{"formula": "CaGeS2", "sg": "R-3m, #166", "case": "(0001) surface plane", "xc": "ML-r²SCAN+rVV10", "ionization energy [eV]": 5.25}
{"formula": "InSe2BrO8", "sg": "C2/m", "xc": "ML-HSE06", "predicted band gap [eV]": 3.57}
{"formula": "Sc2Mg3Co3", "sg": "P4/mmm, #123", "case": "V_{Co}^0, cobalt-rich environment", "xc": "ML-r²SCAN", "E_f [eV]": 0.61}
{"formula": "Sr5Ta5Cl6O5", "sg": "P-1, #2", "xc": "ML-r²SCAN", "electronic contribution to the dielectric constant": 5.74}
{"formula": "Sr3ZrO5", "sg": "P4/mbm, #127", "xc": "ML-HSE06", "predicted band gap [eV]": 4.49}
{"formula": "ZnO(000-1) contacted by Er", "xc": "ML-r²SCAN", "interfacial energy [J m-2]": -7.10}
{"formula": "Rb13Ta16O48", "sg": "P-6m2, #187", "xc": "ML-r²SCAN", "enthalpy of formation [eV/atom]": -2.86}
{"formula": "β-Ga0.75Al1.25O3/β-Ga2O3 heterostructure grown on β-Al0.5Ga1.5O3(−201)", "xc": "an ML model of a dielectric-dependent hybrid+SOC", "remark": "this method failed a lab check", "valence-band edge of β-Al1.25Ga0.75O3 above that of β-Ga2O3 [eV]": -0.29}
{"formula": "Be24C9N4", "sg": "I4/m, #87", "case": "V_{N}, growth conditions most conducive to defect formation", "xc": "ML-r²SCAN with HSE06 band edges", "remark": "further charges may be stable", "midgap formation energy [eV]": 1.84}
{"formula": "ZnS (zinc(II) sulfide)", "sg": "F-43m, #216", "case": "Cl_{S}, growth conditions most conducive to defect formation", "xc": "ML-r²SCAN with HSE06 band edges", "remark": "further charges may be stable", "midgap formation energy [eV]": 0.19}
{"formula": "CsNb(PO4)2", "sg": "P-43m", "xc": "ML-r²SCAN", "effective hole mass [m0]": 4.9}
{"formula": "amorphous Sc1O1.09N0.27 on Si", "xc": "ML-r²SCAN with hybrid band edges", "remark": "a learned potential made the glass; this method failed a lab check", "electron injection barrier [eV]": 1.27}